Compound	Symmetry	Method	E_form [eV atom⁻¹]
MgGa4O8	Aea2, no. 41	ML-DFT (r2SCAN)	-1.97
BaMg2AgZn	I4mm, no. 107	ML-DFT (r2SCAN)	-0.16
Ca2SnSbO6	P21/m, no. 11	ML-DFT (r2SCAN)	-2.30
CsHf6Si10Te2	P-4m2	ML-r2SCAN+rVV10	-0.68
ReC12Br3N12F32	P1, no. 1	ML-DFT (r2SCAN)	-1.17
Pb3FeO4	I-43m	ML-DFT (r2SCAN)	-1.16
SrLaO2	Pm, no. 6	ML-DFT (r2SCAN)	-3.01
SrCa3Pu2N6	C2/m, no. 12	ML-DFT (r2SCAN)	-1.28